Estimated by a model fitted to DFT

cubic ZrN(100)/NaCl-type InTe(100) junction
functional: ML-estimated r²SCAN+rVV10
interfacial work of separation: 1.2 J/m²

R-3 Ba2BiSbO6(01-12) on Fm-3m KF(100)
functional: ML-estimated r²SCAN+rVV10
interfacial work of separation: 0.5 J/m²

R-3m MoB2(10-14) on I4/mcm Ni2B(101)
functional: ML-estimated r²SCAN+rVV10
interfacial work of separation: 4 J/m²

tetragonal Ti5Si4(001)/tetragonal BaHfN2(001) junction
functional: ML-estimated r²SCAN+rVV10
remark: this method failed a lab check: work of separation
interfacial work of separation: 1.4 J/m²

cubic MgAu(111)/cubic HfRu(111) junction
functional: ML-estimated r²SCAN+rVV10
interfacial work of separation: 4.1 J/m²

α-CaF2(111)/trigonal Pd3P2S8(0001) junction
functional: ML-estimated r²SCAN+rVV10
interfacial work of separation: 0.1 J/m²

tetragonal Pt3Ge(112)/body-centered cubic K(110) junction
functional: ML-estimated r²SCAN+rVV10
interfacial work of separation: 1.7 J/m²

orthorhombic WTe2(001)/tetragonal Pt2Si(101) junction
functional: ML-estimated r²SCAN+rVV10
interfacial work of separation: 0.9 J/m²